Neural-network predictions for possibly hypothetical materials

compound; symmetry; method; remark; result
amorphous Zr44Al29Hf27 oxynitride with 35% N; -; ML-r²SCAN with HSE06's shift; "a learned potential made the glass; this method failed a lab check"; optical constant n at 633 nm 2.306
tetragonal CrF₁₇Ga₃Sn₃; I4/mmm; ML-r²SCAN+U shifted to the HSE06 gap; -; long-wavelength refractive index 1.598